Output of a DFT surrogate for materials that may not exist:

According to ML-r2SCAN with HSE06 band edges, Mo on W's site in W2MoTe4Se2 (P1) (in the growth that favours it most) (remark: further charges may be stable) has a formation energy (E$_F$ = E$_g$/2) of 0.0 eV.
At the ML-r2SCAN+rVV10 with HSE06 band edges level, O on the S site in Nb$_2$S$_9$ (niobium sulfide) (P$\bar{1}$, No. 2) (growth conditions giving the lowest defect formation energy) (remark: further charges may be stable) shows a formation energy (E$_F$ = E$_g$/2) of 1.4 eV.
According to an ML model of the study of a defect (r2SCAN, against HSE06's band edges, with one trapped carrier's self-interaction removed), H on the Be site in MgBe$_2$Te$_3$ (magnesium beryllium telluride) (Cmc2$_1$, No. 36) (remark: further charges may be stable) has a defect formation energy for a midgap Fermi level, minimized over the allowed atomic chemical potentials of 1.0 eV.
At the ML-r2SCAN with HSE06 band edges level, Be on the Al site in YAlO$_3$ (yttrium aluminum oxide) (R$\bar{3}$c, No. 167) (growth conditions giving the lowest defect formation energy) (remark: further charges may be stable) shows a formation energy (E$_F$ = E$_g$/2) of 0.5 eV.
At the ML model of the study of a defect (r2SCAN, against HSE06's band edges, with one trapped carrier's self-interaction removed) level, As on Se's site in HfOSe (P213) (remark: further charges may be stable) shows a defect formation energy for a midgap Fermi level, minimized over the allowed atomic chemical potentials of 0.8 eV.
At the ML-r2SCAN with HSE06 band edges level, the Si vacancy in OsGe$_{32}$Si$_{31}$ (P$\bar{4}$3m, No. 215) (growth conditions giving the lowest defect formation energy) (remark: further charges may be stable) shows a formation energy (E$_F$ = E$_g$/2) of 2.4 eV.
According to an ML model of the study of a defect (r2SCAN, against HSE06's band edges), the H interstitial in CuBSe$_2$ (P2$_1$/c, No. 14) (remark: further charges may be stable) has a defect formation energy for a midgap Fermi level, minimized over the allowed atomic chemical potentials of 0.9 eV.
At the ML model of the study of a defect (r2SCAN, against HSE06's band edges) level, the Na interstitial in Mg$_2$Cd$_5$TeS$_6$ (P$\bar{1}$, No. 2) (remark: further charges may be stable) shows a defect formation energy for a midgap Fermi level, minimized over the allowed atomic chemical potentials of 0.2 eV.
According to ML-r2SCAN with HSE06 band edges, the In vacancy in Cs$_3$In$_2$Sb$_3$ (cesium indium antimonide) (Cmcm, No. 63) (growth conditions giving the lowest defect formation energy) (remark: further charges may be stable) has a formation energy (E$_F$ = E$_g$/2) of 1.1 eV.
According to ML-r2SCAN with HSE06 band edges, B on the O site in Ga$_2$O$_3$ (gallium oxide) (R$\bar{3}$c, No. 167) (growth conditions giving the lowest defect formation energy) (remark: further charges may be stable) has a formation energy (E$_F$ = E$_g$/2) of 3.4 eV.
At the ML-r2SCAN with HSE06 band edges level, a vanadium-on-Ge antisite defect in GeV$_2$O$_7$ (P2$_1$/c, No. 14) (growth conditions giving the lowest defect formation energy) (remark: further charges may be stable) shows a formation energy (E$_F$ = E$_g$/2) of -0.1 eV.
At the ML-r2SCAN+rVV10 with HSE06 band edges level, O on the As site in MgIn$_2$SnAs$_4$ (magnesium indium tin arsenide) (I$\bar{4}$2m, No. 121) (growth conditions giving the lowest defect formation energy) (remark: further charges may be stable) shows a formation energy (E$_F$ = E$_g$/2) of 3.0 eV.
At the ML-r2SCAN+rVV10 with HSE06 band edges level, interstitial Cl in Rb2CdCl4 (I4/mmm) (in the growth that favours it most) (remark: further charges may be stable) shows a formation energy (E$_F$ = E$_g$/2) of 0.7 eV.
At the ML model of the study of a defect (r2SCAN, against HSE06's band edges) level, the Cl interstitial in MgAl$_2$SiN$_4$ (Pc, No. 7) (remark: further charges may be stable) shows a defect formation energy for a midgap Fermi level, minimized over the allowed atomic chemical potentials of 8.1 eV.
According to ML-r2SCAN with HSE06 band edges, a Sb-on-Lu antisite defect in LuSbO$_4$ (Cmc2$_1$, No. 36) (growth conditions giving the lowest defect formation energy) (remark: further charges may be stable) has a formation energy (E$_F$ = E$_g$/2) of -0.2 eV.
At the ML-r2SCAN+rVV10 with HSE06 band edges level, Ge on the Ga site in In$_3$GaAs$_4$ (indium gallium arsenide) (P$\bar{4}$3m, No. 215) (growth conditions giving the lowest defect formation energy) (remark: further charges may be stable) shows a formation energy (E$_F$ = E$_g$/2) of -0.1 eV.
At the ML model of the study of a defect (r2SCAN, against HSE06's band edges) level, the N interstitial in Cu$_2$In$_2$SeS$_3$ (C2, No. 5) (remark: further charges may be stable) shows a defect formation energy for a midgap Fermi level, minimized over the allowed atomic chemical potentials of 3.7 eV.
At the ML-r2SCAN with HSE06 band edges level, Ta on the Hf site in HfZrO$_4$ (hafnium zirconium oxide) (P$\bar{1}$, No. 2) (growth conditions giving the lowest defect formation energy) (remark: further charges may be stable) shows a formation energy (E$_F$ = E$_g$/2) of -0.8 eV.
At the ML-r2SCAN+rVV10 with HSE06 band edges level, F on the S site in Ba$_2$P$_2$S$_6$ (P2$_1$/c, No. 14) (growth conditions giving the lowest defect formation energy) (remark: further charges may be stable) shows a formation energy (E$_F$ = E$_g$/2) of 1.4 eV.
At the ML model of the study of a defect (r2SCAN, against HSE06's band edges, with one trapped carrier's self-interaction removed) level, Cs on the Ba site in Ba$_2$UO$_5$ (barium uranium oxide) (C2/c, No. 15) (remark: further charges may be stable) shows a defect formation energy for a midgap Fermi level, minimized over the allowed atomic chemical potentials of 0.5 eV.
According to an ML model of the study of a defect (r2SCAN+rVV10, against HSE06's band edges, with one trapped carrier's self-interaction removed), N on the Te site in CdTe (cadmium telluride) (P6$_3$mc, No. 186) (remark: further charges may be stable) has a defect formation energy for a midgap Fermi level, minimized over the allowed atomic chemical potentials of 2.8 eV.
At the ML-r2SCAN with HSE06 band edges level, F on the O site in HfP$_2$O$_6$ (P4$_2$/m, No. 84) (growth conditions giving the lowest defect formation energy) (remark: further charges may be stable) shows a formation energy (E$_F$ = E$_g$/2) of 1.2 eV.
According to ML-r2SCAN with HSE06 band edges, a Ga_Cu center in SnCuGaNaSe₄ (P2₁/c, #14) (in the growth that favours it most) (remark: further charges may be stable) has a formation energy (E$_F$ = E$_g$/2) of 1.0 eV.
At the ML model of the study of a defect (r2SCAN+rVV10, against HSE06's band edges) level, Na on the Ca site in Rb$_2$CaSe$_2$ (rubidium calcium selenide) (R$\bar{3}$m, No. 166) (remark: further charges may be stable) shows a defect formation energy for a midgap Fermi level, minimized over the allowed atomic chemical potentials of 0.0 eV.